# Estimates from a network trained on simulations for real and hypothetical materials

* InCdCuS₃ [No. 20], (011) face: ML-r2SCAN+rVV10 ionization potential 5.37 eV
* ReNb₇Ta₇RhO₄₀ [No. 8], (010) face: ML-r2SCAN ionization potential 7.21 eV